## KInGaPO6 in R-3m, at 300 K
ML-r²SCAN results
isotopically pure lattice thermal conductivity: 3.5 W/(m K)

## Cs2PrBr5 in Pnma, at 300 K
ML-r2SCAN+rVV10 results
isotopically pure lattice thermal conductivity: 0.41 W/(m K)

## AlAsO3 in P21/c, at 300 K
ML-r2SCAN+rVV10 results
isotopically pure lattice thermal conductivity: 8.5 W/(m K)

## Cs2CoCu2Ge2Te7 in P-1, T = 300 K
ML-r²SCAN results
isotopically pure lattice thermal conductivity: 0.45 W/(m K)

## Li14CdCuRhO8 in C2/m, T = 300 K
ML-r²SCAN results
isotopically pure lattice thermal conductivity: 3.12 W/(m K)

## BaY2Hf4S12 in I-4, temperature: 300
ML-r2SCAN+rVV10 results
mean lattice thermal conductivity with one isotope of each element at 300 K by the Boltzmann equation in r2SCAN: 1.35 W/(m K)

## IO2 (iodine dioxide) in P2_1/c
ML-r²SCAN results
mean lattice thermal conductivity with one isotope of each element at 300 K by the Boltzmann equation in r2SCAN: 2.11 W/(m K)

## ZnBe3Te4 in I-42m, temperature: 300
ML-r²SCAN results
mean lattice thermal conductivity with one isotope of each element at 300 K by the Boltzmann equation in r2SCAN: 25.5 W/(m K)

## Mg3AlH18W in P-3
ML-r²SCAN results
mean lattice thermal conductivity with one isotope of each element at 300 K by the Boltzmann equation in r2SCAN: 3.21 W/(m K)

## Cs2Nd2(SeO3)(SO3)Br4 in P2_1/m, temperature: 300
ML-r²SCAN results
mean lattice thermal conductivity with one isotope of each element at 300 K by the Boltzmann equation in r2SCAN: 0.39 W/(m K)

## BaPaMoO6 in P-31c, T = 300 K
ML-r2SCAN+U results
isotopically pure lattice thermal conductivity: 2.05 W/(m K)

## Sr2PtO4 in I41/acd, at 300 K
ML-r²SCAN results
isotopically pure lattice thermal conductivity: 3.6 W/(m K)

## Na4ZnU3N8 in R-3m, temperature: 300
ML-r²SCAN results
mean lattice thermal conductivity with one isotope of each element at 300 K by the Boltzmann equation in r2SCAN: 4.1 W/(m K)

## CuMoO3F2 in P2_1/m, T = 300 K
ML-r2SCAN+U results
isotopically pure lattice thermal conductivity: 3.02 W/(m K)

## AsO2 (arsenic dioxide) in P2_1
ML-r2SCAN+rVV10 results
mean lattice thermal conductivity with one isotope of each element at 300 K by the Boltzmann equation in r2SCAN: 2.78 W/(m K)

## ScBO3 (scandium borate) in Cmcm, T = 300 K
ML-r²SCAN results
isotopically pure lattice thermal conductivity: 15.3 W/(m K)